# Estimates from a network trained on simulations (not simulated directly)

## orthorhombic Ce2O3F (No. 72)
ML-DFT-r2SCAN results
cohesive energy: 6.73 eV/atom

## tetragonal In2Zn4Ca2Si2Ge (No. 119)
ML-DFT-r2SCAN results
cohesive energy: 2.79 eV/atom

## trigonal Tm2Ge3N4 (No. 164)
ML-DFT-r2SCAN results
cohesive energy: 5.12 eV/atom

## orthorhombic SMn5Sb2 (No. 71)
ML-DFT-r2SCAN results
cohesive energy: 3.30 eV/atom

## trigonal HfY2C3 (hafnium yttrium carbide) (No. 164)
ML-r²SCAN+rVV10 results
cohesive energy: 7.03 eV/atom

## ZrNiIn2 (Cmcm)
ML-DFT-r2SCAN results
cohesive energy: 4.08 eV/atom

## cubic BiMn2Te4 (bismuth manganese telluride) (No. 227)
ML-DFT-r2SCAN results
cohesive energy: 2.93 eV/atom

## monoclinic Sn18Zn3Mg13SrBa6 (No. 12)
ML-DFT-r2SCAN results
cohesive energy: 2.87 eV/atom

## CsZrTi4NbSc10Sb2 (Imm2)
ML-DFT-r2SCAN results
cohesive energy: 4.28 eV/atom

## tetragonal Sr2Pt3GaSi4 (strontium platinum gallium silicide) (No. 115)
ML-DFT-r2SCAN results
cohesive energy: 5.08 eV/atom

## orthorhombic Ru4SnSi3 (ruthenium tin silicide) (No. 44)
ML-DFT-r2SCAN results
cohesive energy: 5.81 eV/atom

## rhombohedral Nb-Au compound Nb4Au3 (No. 166)
ML-DFT-r2SCAN results
cohesive energy: 5.26 eV/atom